Estimates for ideal, clean interfaces

a cubic SrMg (100)/tetragonal CoGa3 (001) junction was studied in ML-r2SCAN+rVV10, where its work of separation equals 2.48 J/m².

P21 Te2O5(10-1) on R-3m RbTbS2(10-14) was studied in ML-r2SCAN+rVV10, where its work of separation equals 0.97 J/m².

Within ML-r2SCAN+rVV10, an orthorhombic YGe (001)/hexagonal WSe2 (0001) junction (remark: this method failed a lab check: work of separation) is found to have a work of separation of 0.65 J/m².

Within ML-r2SCAN+rVV10, a tetragonal TiAl3 (001)/cubic ScPt3 (110) junction is found to have a work of separation of 5.03 J/m².

I4/mmm TiAl3(101) on P4/mmm TaRu(101) was studied in ML-r2SCAN+rVV10, where its work of separation equals 4.07 J/m².

Within ML-r2SCAN+rVV10, P63/mmc Re(10-10) on Pnma Sr2Si(100) (remark: this method failed a lab check: work of separation) is found to have a work of separation of 2.03 J/m².

Pmmn TaNi3(010) on P2/c GdTaO4(010) was studied in ML-r2SCAN+rVV10 (remark: this method failed a lab check: work of separation), where its work of separation equals 1.93 J/m².

Within ML-r2SCAN+rVV10, an oP10-CrB4 (001)/cubic Pd3Sn (111) junction is found to have a work of separation of 3.13 J/m².

Within ML-r2SCAN+rVV10, a cubic LuPd (110)/tetragonal MnF2 (110) junction (remark: this method failed a lab check: work of separation) is found to have a work of separation of 1.78 J/m².

Within ML-r2SCAN+rVV10, an orthorhombic ZrTe5 (010)/orthorhombic KCuO2 (010) junction (remark: this method failed a lab check: work of separation) is found to have a work of separation of 0.19 J/m².

Within ML-r2SCAN+rVV10, P-6m2 WC(10-10) on I-42m Cu2HgSiTe4(001) (remark: this method failed a lab check: work of separation) is found to have a work of separation of 1.14 J/m².

a hexagonal YGa2 (10-11)/monoclinic LaTaO4 (100) junction was studied in ML-r2SCAN+rVV10 (remark: this method failed a lab check: work of separation), where its work of separation equals 1.26 J/m².

Within ML-r2SCAN+rVV10, a cubic ZrB12 (100)/pyroxene-type BiGaO3 (001) junction (remark: this method failed a lab check: work of separation) is found to have a work of separation of 1.87 J/m².

Within ML-r2SCAN+rVV10, Pm-3m HfIr3(111) on P-3m1 Sb2Te(0001) is found to have a work of separation of 2.13 J/m².

Within ML-r2SCAN+rVV10, Fm-3m Ag(110) on Fdd2 Y3Ge5(010) is found to have a work of separation of 1.68 J/m².

a hexagonal NdGa2 (0001)/trigonal CaMg2Bi2 (0001) junction was studied in ML-r2SCAN+rVV10 (remark: this method failed a lab check: work of separation), where its work of separation equals 1.43 J/m².

an orthorhombic TiGe2 (001)/NaCl-type TbAs (100) junction was studied in ML-r2SCAN+rVV10, where its work of separation equals 1.39 J/m².

a face-centered cubic Pd (110)/tetragonal Sr2ZnN2 (001) junction was studied in ML-r2SCAN+rVV10 (remark: this method failed a lab check: work of separation), where its work of separation equals 1.85 J/m².

Within ML-r2SCAN+rVV10, Zn (0001)/Mo-terminated SrMoO3 (001) (cubic perovskite structure) (remark: this method has passed no lab check, and failed one on pairs that react) is found to have a work of separation of 1.25 J/m².

a monoclinic LuNbO4 (22-1)/rhombohedral RbLaO2 (0001) junction was studied in ML-r2SCAN+rVV10, where its work of separation equals 0.34 J/m².

Pm-3m LaMg(100) on P6/mmm ZrB2(11-20) was studied in ML-r2SCAN+rVV10, where its work of separation equals 2.77 J/m².

Cr (110)/Hf-terminated SrHfO3 (101) (orthorhombic perovskite structure) was studied in ML-r2SCAN+rVV10 (remark: this method failed a lab check: a work of adhesion's change between two substrates), where its work of separation equals 1.93 J/m².

P63/mmc Ti3Al(0001) on Fm-3m K2O(111) was studied in ML-r2SCAN+rVV10 (remark: this method failed a lab check: work of separation), where its work of separation equals 0.61 J/m².

Nb (110)/MgB-terminated MgB2 (10−14) (aluminium diboride structure) was studied in ML-r2SCAN+rVV10 (remark: this method has passed no lab check, and failed one on pairs that react), where its work of separation equals 3.2 J/m².